These calculated values have been blurred a little, so none is exact

low quartz (SiO2), S_O-Li_i pair / approximate HSE06 (remark: S_O–Li_i(+1) is lower with its parts further apart; the host may rearrange around S_O–Li_i(-1)) / charge transition level (+1/-1) below the conduction band minimum 2.07 eV